Machine-learning estimates, not calculations

When Si occupying one B site and the Ni_i defect on neighbouring sites in h-BN is calculated with estimated HSE06 (remark: shallow levels aren't counted), the location of ε(0/-1) above the valence band edge is 3.86 eV.